Machine-learning estimates, not calculations

Compound, Method, Remark, Result
P63/mmc Lu(0001) on P4/mmm FePt(101), ML-predicted r²SCAN+rVV10, -, work of separation (WoS) 4.03 J m⁻²
Os (0001)/TiB (101) stack, ML-predicted r²SCAN+rVV10, "this method has passed no lab check, and failed one on pairs that react", interfacial cleavage energy 4.55 J m⁻²
Bi2Al4O9 (010) with a ZnF2 (100) overlayer, ML-predicted r²SCAN+rVV10, -, work of separation (WoS) 0.44 J m⁻²
AuSn4 (001) with a ZrB2 (10-11) overlayer, ML-predicted r²SCAN+rVV10, -, work of separation (WoS) 1.64 J m⁻²
C2/c ZnSiO3(110) on P-421m AgYTe2(001), ML-predicted r²SCAN+rVV10, -, work of separation (WoS) 0.89 J m⁻²
Sm2O2Te (101) with a Zr2Ni (101) overlayer, ML-predicted r²SCAN+rVV10, this method failed a lab check: work of separation, work of separation (WoS) 2 J m⁻²
SrCaGe (001) with a MoC (10-10) overlayer, ML-predicted r²SCAN+rVV10, this method failed a lab check: work of separation, work of separation (WoS) 1.93 J m⁻²
PtSi (101) with a fcc Co (100) overlayer, ML-predicted r²SCAN+rVV10, -, work of separation (WoS) 3.74 J m⁻²
SrCO3 (001) with a VTc (100) overlayer, ML-predicted r²SCAN+rVV10, this method failed a lab check: work of separation, work of separation (WoS) 1.43 J m⁻²
Ta (100) with a ScPt3 (100) overlayer, ML-predicted r²SCAN+rVV10, -, work of separation (WoS) 5.21 J m⁻²
Pm-3m LaZn(110) on P-31m BaSb2O6(10-11), ML-predicted r²SCAN+rVV10, this method failed a lab check: work of separation, work of separation (WoS) 2.91 J m⁻²
CsF (100) with a PrOCl (001) overlayer, ML-predicted r²SCAN+rVV10, -, work of separation (WoS) 0.32 J m⁻²
Ru(0001) on Nb-ended Nb2AlC(0001) (211 MAX structure), ML-predicted r²SCAN+rVV10, "this method has passed no lab check, and failed one on pairs that react", interfacial cleavage energy 5.87 J m⁻²
SrMg (100) with a LiZn (110) overlayer, ML-predicted r²SCAN+rVV10, -, work of separation (WoS) 1.46 J m⁻²
Im-3m K(100) on Pnma SrRuO3(100), ML-predicted r²SCAN+rVV10, -, work of separation (WoS) 1.43 J m⁻²
V (100) with a FeAl3Si2 (001) overlayer, ML-predicted r²SCAN+rVV10, -, work of separation (WoS) 4.45 J m⁻²
Tl (0001)/Al-ended Ti2AlN (0001) stack, ML-predicted r²SCAN+rVV10, "this method has passed no lab check, and failed one on pairs that react", interfacial cleavage energy 1.19 J m⁻²
trigonal SiO2 (10-10) with a TiGa3 (101) overlayer, ML-predicted r²SCAN+rVV10, this method failed a lab check: work of separation, work of separation (WoS) 2.61 J m⁻²
P63/mmc Pm(0001) on Cmcm YSi(010), ML-predicted r²SCAN+rVV10, -, work of separation (WoS) 1.75 J m⁻²
P63/mcm Ti5Si3(10-10) on Fd-3m LaMg2(110), ML-predicted r²SCAN+rVV10, -, work of separation (WoS) 2.44 J m⁻²
NiB (110) with a Pd3Sn (111) overlayer, ML-predicted r²SCAN+rVV10, -, work of separation (WoS) 2.86 J m⁻²
R-3m Sb(0001) on C2/c Pd5B2(201), ML-predicted r²SCAN+rVV10, -, work of separation (WoS) 1.71 J m⁻²
bcc W (100) with a Ni3Se2 (10-11) overlayer, ML-predicted r²SCAN+rVV10, -, work of separation (WoS) 3.37 J m⁻²
Tl2O (0001) with a TaNi3 (010) overlayer, ML-predicted r²SCAN+rVV10, this method failed a lab check: work of separation, work of separation (WoS) 1.79 J m⁻²